Properties predicted by machine learning for possibly hypothetical materials

crystal  space group  functional  remark  result
K in Au at 750 K  -  ML-DFT-r2SCAN  -  free energy change per solute atom on segregation from the bulk to grain boundaries -0.9 eV
Sr2BiSb3Pd2Rh3Au4  P-4m2, tetragonal  ML-r²SCAN+rVV10  -  ΔH_f -0.5 eV/atom
SrCu5Au7  Imm2, orthorhombic  ML-DFT-r2SCAN  -  unscreened plasma frequency 5.1 eV
Al5Si  R3m, rhombohedral  ML-DFT-r2SCAN  -  G 31 GPa
In0.6875Ga0.3125As/InAs0.6875Sb0.3125 on Al0.8125Ga0.1875Sb(001)  -  ML-HSE06 with spin–orbit coupling  this method failed a lab check  conduction band lineup (InAs0.6875Sb0.3125 measured from In0.6875Ga0.3125As) 0.1 eV
amorphous Ni83Si13Ca4 oxide  -  ML-r²SCAN+rVV10  a learned potential made the glass  E 98 GPa
amorphous Al9Ge13S78  -  an ML model of a learned potential  -  ρ 2.2 g/cm^3
Sn/AlGaN2 (0001) contact  -  ML-r²SCAN with HSE06 band edges  this method failed a lab check  Schottky barrier to the conduction band 1.6 eV